Machine-learning estimates, not calculations

When Y on Hf's site next to interstitial Ni in monoclinic HfO2 (P21/c) is calculated with ML-predicted HSE06, the binding energy of the complex for Y(Hf) (q = -1) + Ni(i) (q = +3) → (Y(Hf)-Ni(i)) (q = +2) (positive = bound) is 0.94 eV.